Q: What does ML-r²SCAN give for the (110) surface of orthorhombic Ba7Al16Au [Cmcm]?
A: The specific surface energy is 0.68 J/m2.